Machine-learning estimates, not calculations

P42/mnm RuO2(110)/I4/m Ti5Te4(100) by ML-r2SCAN+rVV10 -> work per unit area to separate the interface into two free surfaces 1.03 J/m^2
Fm-3m Co2FeAl(111)/Cmcm ZrSi2(001) by ML-r2SCAN+rVV10 -> work per unit area to separate the interface into two free surfaces 4.11 J/m^2
I-42m V3S(100)/Pm-3m SrZrO3(100) by ML-r2SCAN+rVV10 (remark: this method failed a lab check: work of separation) -> work per unit area to separate the interface into two free surfaces 2.07 J/m^2
P4/nmm InBi(102)/P63/mmc Zr3Al3C5(0001) by ML-r2SCAN+rVV10 -> work per unit area to separate the interface into two free surfaces 1.34 J/m^2
I4/mcm CoSn2(101)/I-42d CuInSe2(101) by ML-r2SCAN+rVV10 (remark: this method failed a lab check: work of separation) -> work per unit area to separate the interface into two free surfaces 0.79 J/m^2
Pm-3m KZnF3(110) on Fm-3m MgSe(100) by ML-r2SCAN+rVV10 -> work per unit area to separate the interface into two free surfaces 0.74 J/m^2
I4/mcm Mo5Ge3(100)/P2/c InTaO4(010) by ML-r2SCAN+rVV10 (remark: this method failed a lab check: work of separation) -> work per unit area to separate the interface into two free surfaces 1.55 J/m^2
P63/mmc Re(10-10)/Fm-3m TbTe(100) by ML-r2SCAN+rVV10 -> work per unit area to separate the interface into two free surfaces 2.44 J/m^2
Im-3m Mo(111)/Pnma HfSi(001) by ML-r2SCAN+rVV10 -> work per unit area to separate the interface into two free surfaces 3.58 J/m^2
P21/c Co2Al9(101)/Imma MgB7(001) by ML-r2SCAN+rVV10 (remark: this method failed a lab check: work of separation) -> work per unit area to separate the interface into two free surfaces 3.09 J/m^2
Pmmn Cu3Ge(100) on P63/mmc Tl(0001) by ML-r2SCAN+rVV10 -> work per unit area to separate the interface into two free surfaces 1.37 J/m^2
Im-3m Nb(110) on P63/mcm Y5Ge3(0001) by ML-r2SCAN+rVV10 -> work per unit area to separate the interface into two free surfaces 2.83 J/m^2